A fitted model's guesses for real and hypothetical materials (not simulated directly).

With ML-r2SCAN, we obtain for the B_Si + Si_B antisite pair in Ca2Si5B4 (space group Fmmm, orthorhombic) (charge: 0) an energy cost of swapping two nearby atoms of 1.0 eV.